Formula & Symmetry & System & Functional & Remark & Result \\
\hline
magnesium zinc oxide (Mg3ZnO4) & P6_3/mmc, No. 194 & H_i defect & ML-DD-RSH-CAM & further charges may be stable & E(−/0) - E_VBM 5.82 eV \\
rubidium potassium aluminum fluoride (Rb2KAlF6) & Fm-3m, No. 225 & - & ML-HSE & - & predicted band gap Eg 9.19 eV \\
a-GaGeTe (atomic ratio Ga:Ge:Te = 20:28:52) & - & - & ML-r²SCAN & a learned potential made the glass & DC dielectric constant 20.8 \\
Au(111)–fluorite-type CaF2(111) interface & - & - & ML-r²SCAN+rVV10 with HSE06 band edges & - & Schottky barrier Φn 4.79 eV \\
C10H24AlClO & R3c & - & ML-r²SCAN+rVV10 & - & hole mass 16.6 m_e \\
amorphous Ni67Co25Ca8 oxynitride with 10% N & - & - & ML-r²SCAN with HSE06's shift & a learned potential made the glass; this method failed a lab check & predicted optical band gap Eg from the Tauc plot 3.60 eV \\
Ta & Im-3m & dilute Mn solute & ML-r²SCAN & - & solution energy relative to the elemental solute 0.27 eV \\
Ag2HgGeTe2S2 & C2 & interstitial H & ML-HSE & further charges may be stable & E(0/+) - E_VBM 0.86 eV \\
interface of In0.375Al0.125Ga0.5As0.375Sb0.625 with In0.3125Al0.25Ga0.4375As0.3125Sb0.6875 (substrate: InP(001)) & - & - & ML-HSE06 + SOC & this method failed a lab check & barrier height for electrons going from In0.375Al0.125Ga0.5As0.375Sb0.625 to In0.3125Al0.25Ga0.4375As0.3125Sb0.6875 0.18 eV \\
tin & I4_1/amd, No. 141 & Cr as a dilute alloying solute & ML-r²SCAN & - & solution energy relative to the elemental solute 0.97 eV \\
rubidium silver fluoride (Rb2AgF3) & P222_1, No. 17 & - & ML-r²SCAN & - & formation energy -2.29 eV atom⁻¹ \\
bismuth copper magnesium oxide (BiCu3Mg2O6) & R-3c, No. 167 & - & ML-r²SCAN & - & G 44.0 GPa \\
lanthanum cobalt oxide (La4Co3O8) & P1, No. 1 & La interstitial migration, ion charge: 3, path: the easiest & ML-HSE06 on a learned potential's paths & - & activation energy for migration 2.64 eV \\
orthorhombic La3TaO7(110) on orthorhombic BaZnOS(010) & - & - & ML-r²SCAN+rVV10 & this method failed a lab check & ideal work of separation 0.79 J m⁻² \\
double perovskite La2MgGeO6 & - & Ca_Mg defect, growth conditions most conducive to defect formation & ML-r²SCAN with HSE06 band edges & further charges may be stable & defect formation energy E^f for a mid-gap Fermi level 1.39 eV \\
AlP0.25Sb0.75/In0.875Ga0.125As0.5P0.5 on GaAs0.75P0.25(110) & - & - & ML-HSE06 + SOC & this method failed a lab check & barrier height for holes going from AlP0.25Sb0.75 to In0.875Ga0.125As0.5P0.5 0.40 eV \\
orthorhombic Nb2B3(010) on orthorhombic PdSi(101) & - & - & ML-r²SCAN+rVV10 & this method failed a lab check & ideal work of separation 3.86 J m⁻² \\
Sr2Hg4Mo2AuF18 & C2/c, No. 15 & (001) slab & ML-r²SCAN & - & specific surface energy 0.26 J m⁻² \\
Ca8P5H & I-4, No. 82 & - & ML-r²SCAN & without LO-TO splitting & highest Γ-point phonon frequency 476 cm^-1 \\
dicalcium silicate & P2_1/c, No. 14 & - & ML-r²SCAN & - & me* 0.52 m_e \\
lanthanum copper phosphide (LaCu2P8) & P31m, No. 157 & - & ML-r²SCAN & - & me* 0.57 m_e \\
a-Ga24.4In15.6O60 & - & - & ML-r²SCAN+rVV10 & a learned potential made the glass & tensile modulus 114 GPa \\
face-centered cubic palladium & - & Hf as a dilute alloying solute & ML-r²SCAN & - & solution energy relative to the elemental solute -3.78 eV \\
silver strontium tantalum selenide (Ag3SrTaSe5) & P-1, No. 2 & - & ML-r²SCAN & - & optical dielectric constant calculated with r2SCAN 7.78 \\